Estimates for ideal, clean interfaces

* Y2BiO2(001) (I4/mmm)/SrMnO3(100) (Pm-3m) interface: surrogate r2SCAN+rVV10 (remark: this method failed a lab check: work of separation) work of separation 4.29 J/m2
* TiAl3(101) (I4/mmm)/Ta(110) (Im-3m) interface: surrogate r2SCAN+rVV10 work of separation 3.8 J/m2
* RuO2(100) (P42/mnm)/BaCl2(001) (Pnma) interface: surrogate r2SCAN+rVV10 (remark: this method failed a lab check: work of separation) work of separation 0.53 J/m2
* Ti2AlN(0001) (P63/mmc)/KH(110) (Fm-3m) interface: surrogate r2SCAN+rVV10 (remark: this method failed a lab check: work of separation) work of separation 1.34 J/m2
* Fm-3m Rh(111) on P42/mnm ZnF2(101): surrogate r2SCAN+rVV10 (remark: this method failed a lab check: work of separation) work of separation 0.99 J/m2
* TbTe(100) (Fm-3m)/MgF2(100) (P42/mnm) interface: surrogate r2SCAN+rVV10 (remark: this method failed a lab check: work of separation) work of separation 0.51 J/m2
* Fm-3m GeTe(110) on P-3m1 TiS2(0001): surrogate r2SCAN+rVV10 work of separation 0.39 J/m2
* I4/mcm Mo5Ge3(110) on P4132 Nb3Al2C(100): surrogate r2SCAN+rVV10 work of separation 3.9 J/m2